Surrogate-model predictions

- β′-TaRu(101)/orthorhombic GeS(100) interface: ML-r2SCAN+rVV10 (remark: this method failed a lab check: work of separation) work of interfacial separation 2.17 J/m2
- hexagonal LaCu2(10-10)/bcc Ta(100) interface: ML-r2SCAN+rVV10 work of interfacial separation 3.87 J/m2
- cubic LaRh2(110)/MoSi2-type TaNi2(112) interface: ML-r2SCAN+rVV10 work of interfacial separation 4.35 J/m2
- fcc Rh(111)/cubic GaP(111)B interface: ML-r2SCAN+rVV10 (remark: this method failed a lab check: work of separation) work of interfacial separation 3.44 J/m2
- tetragonal MnIr(110)/cubic ZnSe(111)A interface: ML-r2SCAN+rVV10 (remark: this method failed a lab check: work of separation) work of interfacial separation 1.79 J/m2
- In(101)–MoN-terminated MoN(11−20) (δ-MoN type) interface: ML-r2SCAN+rVV10 (remark: this method has passed no lab check, and failed one on pairs that react) work of separation (WoS) 2.03 J/m2
- rock-salt HoS(100)/tetragonal CuInS2(101) interface: ML-r2SCAN+rVV10 (remark: this method failed a lab check: work of separation) work of interfacial separation 1.17 J/m2
- B2 ErMg(111)/cubic LaSn3(111) interface: ML-r2SCAN+rVV10 work of interfacial separation 2 J/m2
- cubic HfN(100)/bcc Nb(100) interface: ML-r2SCAN+rVV10 work of interfacial separation 4.84 J/m2
- triclinic Nb2Se9(001)/defect chalcopyrite ZnAl2Te4(100) interface: ML-r2SCAN+rVV10 work of interfacial separation 0.22 J/m2
- M'-GdTaO4(001)/hexagonal WSe2(0001) interface: ML-r2SCAN+rVV10 work of interfacial separation 0.31 J/m2
- P63/mmc BN(0001) on P63/mmc BaAgP(0001): ML-r2SCAN+rVV10 work of interfacial separation 0.38 J/m2
- oP10-CrB4(100)/rhombohedral LaCuO3(01-12) interface: ML-r2SCAN+rVV10 work of interfacial separation 5.28 J/m2
- monoclinic YTaO4(010)/half-Heusler VFeSb(110) interface: ML-r2SCAN+rVV10 work of interfacial separation 1.02 J/m2
- P63/mmc La(0001) on F-43m ScAuSn(100): ML-r2SCAN+rVV10 (remark: this method failed a lab check: work of separation) work of interfacial separation 2.27 J/m2
- R-3m Pt3Te4(0001) on P42/mmc PtS(100): ML-r2SCAN+rVV10 (remark: this method failed a lab check: work of separation) work of interfacial separation 1.14 J/m2